ordered Ba0.5Ca1.5Ge (Pmc21), at 300 K
functional: ML-r²SCAN
median speed (heat carriers): 1.98 km/s

LiHgHI2 (P-4m2), at 300 K
functional: ML-r2SCAN+rVV10
median speed (heat carriers): 1.156 km/s

Hf2FeO5 (C2/c), at 300 K
functional: ML-r2SCAN+U
median speed (heat carriers): 2.66 km/s

AlGa7Mg16P8N32 (Cm), at 300 K
functional: ML-r²SCAN
median speed (heat carriers): 4.93 km/s

PdMnS4 (C2/m), at 300 K
functional: ML-r2SCAN+rVV10
median speed (heat carriers): 3.03 km/s

Sr7Ca2Te6S18 (R3), at 300 K
functional: ML-r2SCAN+rVV10
median speed (heat carriers): 1.68 km/s

MnZr6O13 (R-3), at 300 K
functional: ML-r2SCAN+U
median speed (heat carriers): 3.67 km/s

Pa2ScYO8 (P-42m), at 300 K
functional: ML-r²SCAN
median speed (heat carriers): 3.02 km/s

MoMgYNaO6 (P21), at 300 K
functional: ML-r²SCAN
median speed (heat carriers): 3.56 km/s

PdBe2Se2S (P312), at 300 K
functional: ML-r2SCAN+rVV10
median speed (heat carriers): 2.60 km/s

AgTi2Zr2Hf (P-4), at 300 K
functional: ML-r²SCAN
median speed (heat carriers): 2.19 km/s

La8Si2Ni2S9O9 (P4/nmm), at 300 K
functional: ML-r2SCAN+U
median speed (heat carriers): 2.63 km/s